Estimated by a model fitted to DFT

hexagonal WC(11-20)/monoclinic MoO2(010) interface by ML-estimated r²SCAN+rVV10 -> work of interfacial separation 2.5 J m-2
cubic PtAl(110)/cubic BN(110) interface by ML-estimated r²SCAN+rVV10 (remark: this method failed a lab check: work of separation) -> work of interfacial separation 1.6 J m-2
hexagonal VB2(10-12)/perovskite Ti3AlN(110) interface by ML-estimated r²SCAN+rVV10 -> work of interfacial separation 5.1 J m-2
P4/mmm Sr2Nb5O9(001) on Immm V3B4(001) by ML-estimated r²SCAN+rVV10 -> work of interfacial separation 4.4 J m-2
Ce(001) on PdCoO2(01−12) (delafossite structure) by ML-estimated r²SCAN+rVV10 (remark: this method has passed no lab check, and failed one on pairs that react) -> work of separation (WoS) 3.7 J m-2
fcc Pt(111)/cubic Rb2PtCl6(111) interface by ML-estimated r²SCAN+rVV10 (remark: this method failed a lab check: work of separation) -> work of interfacial separation 0.7 J m-2
cubic HfC(100)/hexagonal TaS2(0001) interface by ML-estimated r²SCAN+rVV10 -> work of interfacial separation 1 J m-2
tetragonal TiAlN2(001) [rock salt (100)]/tetragonal Sr3Ti2O7(001) interface by ML-estimated r²SCAN+rVV10 (remark: this method failed a lab check: work of separation) -> work of interfacial separation 1.2 J m-2
cubic HfO2(111)/zircon-type GdVO4(100) interface by ML-estimated r²SCAN+rVV10 -> work of interfacial separation 1.5 J m-2
P4/mmm NbRu(101) on Fm-3m Ag(100) by ML-estimated r²SCAN+rVV10 -> work of interfacial separation 2.8 J m-2
cubic ZrN(100)/fluorite-type DyH2(111) interface by ML-estimated r²SCAN+rVV10 -> work of interfacial separation 1.6 J m-2
Ir(001)/B-type pentoxide-type Nb2O5(111) by ML-estimated r²SCAN+rVV10 (remark: this method failed a lab check: a work of adhesion's change between two substrates) -> work of separation (WoS) 1.5 J m-2